| crystal | space group | case | theory | result |
|---|---|---|---|---|
| Ca6Zn5In | Cmmm | - | ML-r2SCAN | E_f -0.29 eV atom⁻¹ |
| Ti3Pt | Pm-3m, #221 | (111) surface | ML-r2SCAN | E_ads of NH3 (r2SCAN) -1.36 eV |